Surrogate-model predictions

ML-estimated r2SCAN+rVV10 predicts that NbGe2(10-11) [P6222] deposited on Nb2AlC(0001) [P63/mmc] has a work of separation of 4.18 J/m2.
ML-estimated r2SCAN+rVV10 predicts that Pnma PdSi(011) on P-421c Pd4Se(100) has a work of separation of 3.72 J/m2.
ML-estimated r2SCAN+rVV10 gives Pbcn Mo2C(010) on P63/mmc WB2(0001) a work of separation of 5.59 J/m2.
ML-estimated r2SCAN+rVV10 gives Ca(111) on an YSi(010) (CrB type) substrate (remark: this method has passed no lab check, and failed one on pairs that react) a work of separation of 1.21 J/m2.
ML-estimated r2SCAN+rVV10 gives HoAs(100) [Fm-3m] deposited on Bi2Ir2O7(110) [Fd-3m] a work of separation of 2.31 J/m2.
ML-estimated r2SCAN+rVV10 predicts that NbPd3(001) [I4/mmm] deposited on LaCuOSe(102) [P4/nmm] (remark: this method failed a lab check: work of separation) has a work of separation of 2.31 J/m2.
ML-estimated r2SCAN+rVV10 predicts that MnTe(10-10) [P63/mmc] deposited on RuSb2(010) [Pnnm] has a work of separation of 0.67 J/m2.
ML-estimated r2SCAN+rVV10 predicts that In(101) on a PbF2(111) (fluorite type) substrate (remark: this method failed a lab check: a work of adhesion's change between two substrates) has a work of separation of 0.46 J/m2.
ML-estimated r2SCAN+rVV10 predicts that Sn(110) [I41/amd] deposited on TiGe2(010) [Fddd] has a work of separation of 1.52 J/m2.
ML-estimated r2SCAN+rVV10 gives Sr(0001) [P63/mmc] deposited on Ti(0001) [P63/mmc] a work of separation of 1.8 J/m2.
ML-estimated r2SCAN+rVV10 gives Ni2B(110) [I4/mcm] deposited on PbSb2O6(10-11) [P-31m] (remark: this method failed a lab check: work of separation) a work of separation of 2 J/m2.
ML-estimated r2SCAN+rVV10 predicts that Ru2Si(010) [Pnma] deposited on TaB2(10-11) [P6/mmm] has a work of separation of 3.88 J/m2.
ML-estimated r2SCAN+rVV10 gives RuSe2(100) [Pa-3] deposited on BaO2(001) [I4/mmm] a work of separation of 0.47 J/m2.
ML-estimated r2SCAN+rVV10 predicts that Pnma ZrGe(110) on Fm-3m Pd(100) has a work of separation of 4.02 J/m2.
ML-estimated r2SCAN+rVV10 predicts that W(110) [Im-3m] deposited on RbHoS2(11-20) [R-3m] (remark: this method failed a lab check: work of separation) has a work of separation of 1.52 J/m2.
ML-estimated r2SCAN+rVV10 gives NiMnSb(110) [F-43m] deposited on PbZrO3(100) [Pbam] (remark: this method failed a lab check: work of separation) a work of separation of 1.06 J/m2.